Rough figures, taken from calculations and perturbed at random

Calculations on Mg migration by the interstitial mechanism in BAs [F-43m] (zinc-blende, charge +2) with approximate DFT (r2SCAN) yield a three-dimensional migration energy of 2.03 eV.
Calculations on migration of the Mg interstitial in BN [P6_3/mmc] (hexagonal, +2 charge state) with approximate DFT (r2SCAN) yield a barrier to migration along the (0 0 1) plane of 1 eV.
With approximate DFT (r2SCAN), we obtain for diffusion of Si-site Bi via Si vacancies in SiC [F-43m] (3C, -1 charge state, unpaired electrons: 2) (remark: The final single points moved r2SCAN's barrier by +0.19 eV, so it depends on the k-points, or on which electronic state a run finds; At the lowest form or the saddle a carrier is only weakly bound, and spreads over much of the supercell; In HSE06 the form with 0 unpaired electrons is 0.09 eV lower, and its own barrier is 4.93 eV) a three-dimensional migration energy of 3.83 eV.